{"compound": "amorphous Hf₀.₇₂Al₀.₂₈Ox", "method": "ML-r2SCAN+rVV10", "remark": "a learned potential made the glass", "Young's modulus [GPa]": 155}
{"compound": "amorphous W₀.₅₇Hf₀.₄₃Ox", "method": "ML-r2SCAN+rVV10", "remark": "a learned potential made the glass", "Young's modulus [GPa]": 56}
{"compound": "amorphous In–Sn–Te (34 at.% In, 29 at.% Sn and 37 at.% Te)", "method": "ML-r2SCAN+rVV10", "remark": "a learned potential made the glass", "Young's modulus [GPa]": 32.0}
{"compound": "amorphous Co64Al19K17 oxide", "method": "ML-r2SCAN+rVV10", "remark": "a learned potential made the glass", "Young's modulus [GPa]": 69}